Estimates, from a fitted model

For each compound: ML-estimated Debye temperature Θ_D [K]; ML-estimated compression modulus [gigapascals]; ML-estimated formation energy [eV/atom]; ML-estimated volume per atom [Å³]
BaAgSb2, 220, 44, -0.64, 30.3
CsMn2As2, 210, 28, -0.53, 25.6
TiNbAlSn, 310, 130, -0.42, 17.79
Zn0.8Co1.2, 380, 150, -0.08, 12.25
CuTe3.95Ir2S0.05, 160, 80, -0.28, 23.1
Cs3Al6Ga2BP10, 310, 41, -0.65, 24.0
Sn2RuS4, 280, 58, -0.54, 21.0
MgPd1.125Li0.125Sb, 270, 90, -0.63, 20.1